compound, symmetry, system, functional, energy cost of swapping two nearby atoms [eV]
cubic InAl3As4, P-43m, "pair of Al_In and In_Al antisite defects, charge: 0", ML-r2SCAN, -0.10
monoclinic Sr8O7(O2), C2/c, "pair of Sr_O and O_Sr antisite defects, charge: 0", ML-r2SCAN, 9.59
Th8Co3RhSe4, R-3m, "Co and Rh on each other's sites, charge: 0", ML-r2SCAN+rVV10, -0.12
monoclinic CdAlGeAs3, Pc, "pair of As_Ge and Ge_As antisite defects, charge: 0", ML-r2SCAN+rVV10, 1.41
tetragonal Cs2AuBr, P4/mmm, "pair of Au_Cs and Cs_Au antisite defects, charge: 0", ML-r2SCAN+rVV10, 2.08
Hf4Cr2N, Fd-3m, "Cr and Hf on each other's sites, charge: 0", ML-r2SCAN, 1.76
Ti3In, P-1, "Ti and In on each other's sites, charge: 0", ML-r2SCAN, 1.09
orthorhombic Ba3GaAs3, Cmce, "pair of Ga_Ba and Ba_Ga antisite defects, charge: 0", ML-r2SCAN+rVV10, 3.45